Machine-learning estimates, not calculations

We ran estimated r2SCAN+rVV10 on P4/mbm Ta3B2(100) on P-3m1 Pd3P2S8(0001) (remark: this method failed a lab check: work of separation) and found that its ideal work of separation (W_sep) is 2.4 J/m2.
We ran estimated r2SCAN+rVV10 on the niobium-tin(111) (Pm-3n)/Bi3Se4(0001) (R-3m) interface and found that its ideal work of separation (W_sep) is 2.8 J/m2.
When the silicon(100) (Fd-3m)/Ba2BiSbO6(01-12) (R-3) interface is calculated with estimated r2SCAN+rVV10, the ideal work of separation (W_sep) is 1.4 J/m2.
When the iridium(111) (Fm-3m)/Nb5Te4(110) (I4/m) interface is calculated with estimated r2SCAN+rVV10, the ideal work of separation (W_sep) is 2.5 J/m2.